Machine-learning estimates, not calculations

m-ZrO2, Be_i-H_i complex
functional: ML-HSE06
binding energy (Fermi level at mid-gap): -0.21 eV

HfO2 in Pca21, I-on-O substitution next to P occupying one Hf site
functional: surrogate HSE06
energy gain upon I_O(+1) + P_Hf(-1) → I_O–P_Hf(0): 1.55 eV

α-Al2O3, B on the Al sublattice and a single O interstitial on neighbouring sites
functional: ML-predicted HSE06
remark: shallow levels aren't counted
+2/+1 level, VBM-referenced: 0.7 eV

β-SiC, N on C's site next to S on C's site
functional: ML-HSE06
remark: shallow levels aren't counted
location of ε(+3/+2) above the valence band edge: 1.77 eV

HfZrO4 in Pc, phosphorus in place of one zirconium atom paired with a scandium atom occupying a zirconium site, an ordered alloy
functional: ML-HSE06
binding energy of the pair in charge state -4: -0.18 eV